A fitted model's guesses for possibly hypothetical materials (not first-principles results):

With ML-r2SCAN+rVV10, we obtain for glassy zirconium titanium oxide (Zr0.52Ti0.48O2) (remark: a learned potential made the glass) a ΔE_form of -3.50 eV/atom.